Output of a DFT surrogate for materials that may not exist

B2GaSc2 in No. 71; ML-r²SCAN; universal anisotropy index 0.4
SrLaSn2 in Cmcm; ML-r²SCAN; universal anisotropy index 0.4
LaSe2Y in No. 166; ML-r²SCAN; universal anisotropy index 4
La2O6ScV in No. 14; ML-r2SCAN+U; universal anisotropy index 0.13
Ir2NiSc3 in No. 164; ML-r²SCAN; universal anisotropy index 0.4
AlSr7 in No. 156; ML-r²SCAN; universal anisotropy index 0.9
Li16Al4Sn3Ge9 in Pmm2; ML-r²SCAN; universal anisotropy index 0.3
MgORa2Sb2Sr in No. 71; ML-r2SCAN+rVV10; universal anisotropy index 0.6
CaMg2Y in No. 123; ML-r²SCAN; universal anisotropy index 3
Ba2Sr2Y3SiSn6Pt5 in P-1; ML-r²SCAN; universal anisotropy index 0.6
TiFe4Co3NiIr in P-3m1; ML-r²SCAN; universal anisotropy index 0.6
Au3Mn2Si in No. 63; ML-r²SCAN; universal anisotropy index 1.1
Al2DyNi in No. 63; ML-r2SCAN+rVV10; universal anisotropy index 0.6
GeLa2P in No. 194; ML-r²SCAN; universal anisotropy index 0.8
ScTe (scandium monotelluride) in No. 225; ML-r2SCAN+rVV10; universal anisotropy index 4
Sc9Te2 in No. 36; ML-r²SCAN; universal anisotropy index 0.15
Cd2MgSe2Te in No. 119; ML-r2SCAN+rVV10; universal anisotropy index 1.2
ordered Nb3Te0.5Se0.5 in No. 8; ML-r²SCAN; universal anisotropy index 0.6
Si31C33 in P-43m; ML-r²SCAN; universal anisotropy index 0.17
HfAuZnGa in Pmmm; ML-r²SCAN; universal anisotropy index 0.5
La2NiSnO6 in C2/c; ML-r²SCAN; universal anisotropy index 0.26
CoGa5Y3 in No. 189; ML-r²SCAN; universal anisotropy index 0.3
LiScSe3Sr in No. 1; ML-r²SCAN; universal anisotropy index 0.4
Ga9Ni13 in No. 12; ML-r²SCAN; universal anisotropy index 0.5
CuErLaSi3 in No. 69; ML-r²SCAN; universal anisotropy index 0.17
EuV2Al20 in Fd-3m; ML-r²SCAN; universal anisotropy index 0.04
Ni2Ir7Pt7 in Cmc21; ML-r²SCAN; universal anisotropy index 0.20
AgCsCdSnSe4 in C2/c; ML-r2SCAN+rVV10; universal anisotropy index 1.2
Cr2PtY in No. 63; ML-r²SCAN; universal anisotropy index 0.5
FeGaTaW in No. 216; ML-r²SCAN; universal anisotropy index 0.9
Au3Ga4InSr2 in No. 115; ML-r²SCAN; universal anisotropy index 0.3
CuLiSe4Y2 in No. 26; ML-r2SCAN+rVV10; universal anisotropy index 0.3